Surrogate-model predictions for real and hypothetical materials (not first-principles results):

Crystal	Symmetry	Method	Remark	Band gap pressure coefficient [meV/GPa]
CrHo2SbO7	Imma	ML-r²SCAN+U	4f levels left out	16
RhGaLa2O6	R-3	ML-r²SCAN+U	-	17